ML estimates (not calculations)

Calculations on ScFeAs (210) [Pnma] with an ML model of the study of adsorption in HSE06 (starting from r2SCAN's structures) yield a HSE06 adsorption energy of CO of -1.9 eV.

With ML-RPBE, we obtain for LaGaAg2 (001) [Pmma] an E_ads of OH (RPBE) of -1.3 eV.

Calculations on Y4TeSe3 (110) [I4/mmm] with an ML model of the study of adsorption in HSE06 (starting from r2SCAN's structures) yield a HSE06 adsorption energy of OH of -1.7 eV.

With an ML model of the study of adsorption in HSE06+D4 (starting from r2SCAN's structures), we obtain for LiTaWN4 (100) [P-1] a CO adsorption energy (HSE06+D4) of -0.7 eV.

With ML-RPBE, we obtain for IrAg (10-16) [P63/mmc] an Ead of N using RPBE of 0.5 eV.

With ML-RPBE, we obtain for FeIr7 (100) [Fm-3m] an E_ads of OH (RPBE) of 0.2 eV.

With an ML model of the study of adsorption in HSE06+D4 (starting from r2SCAN+rVV10's structures), we obtain for ZrAl6Ga3Ni6 (211) [I-43m] an adsorption energy ΔE_S calculated with HSE06+D4 of -2.5 eV.

With ML-RPBE, we obtain for the (021) surface of La5Al3Cu2Ru3 [Cmmm] an Ead of O using RPBE of -2.2 eV.

With ML-r2SCAN, we obtain for Th4Rh3S (100) [I4/mmm] a fluorine adsorption energy calculated with the r²SCAN functional of -2.7 eV.

Calculations on Li7Cu2Ag9Sn6 (10-10) [P3m1] with ML-r2SCAN yield a nitrogen adsorption energy calculated with the r²SCAN functional of 0.8 eV.

Calculations on PtInMg (110) [P4/mbm] with an ML model of the study of adsorption in HSE06 (starting from r2SCAN's structures) yield an E_ads(H) from HSE06 of -0.4 eV.

Calculations on Zr3Ti2Y3 (10-11) [P63/mcm] with ML-RPBE yield an Ead of C using RPBE of 0.4 eV.

With ML-r2SCAN, we obtain for BaMg3Ge2 (110) [Imma] a nitrogen adsorption energy calculated with the r²SCAN functional of -0.2 eV.

Calculations on BiSb3 (001) [P2/m] with ML-RPBE yield an E_ads of NH2 (RPBE) of 0.9 eV.

Calculations on CaPbS2 (001) [I41/amd] with ML-RPBE yield an E_ads of OH (RPBE) of 1.2 eV.

With ML-RPBE, we obtain for KPrMgCdS4 (11-20) [P3m1] an Ead of H using RPBE of 1.0 eV.

Calculations on Co4InF15 (11-20) [R-3c] with an ML model of the study of adsorption in HSE06+D4 (starting from r2SCAN's structures) yield an adsorption energy ΔE_H calculated with HSE06+D4 of -1.3 eV.

With ML-r2SCAN, we obtain for Ga4AsP3 (122) [Amm2] a hydrogen adsorption energy calculated with the r²SCAN functional of 0.3 eV.

Calculations on Ga2Pt3As (0001) [R-3m] with ML-RPBE yield an Ead of H using RPBE of -0.1 eV.

With ML-r2SCAN, we obtain for the (111) surface of TaFe3 [Pm-3m] an energy of adsorption of NH3 (r²SCAN meta-GGA) of -1.2 eV.

With ML-r2SCAN, we obtain for the (210) surface of NbMnGe [Pnma] a hydrogen adsorption energy calculated with the r²SCAN functional of -0.9 eV.

Calculations on Mn2MoO6 (111) [P42/mnm] with ML-RPBE yield an E_ads of CO (RPBE) of -0.2 eV.

Calculations on SnMo2O8 (110) [C2/c] with an ML model of the study of adsorption in HSE06 (starting from r2SCAN's structures) yield a HSE06 adsorption energy of OH of 2.2 eV.

With ML-RPBE, we obtain for the (001) surface of HfBi [Cmcm] an Ead of H using RPBE of -0.7 eV.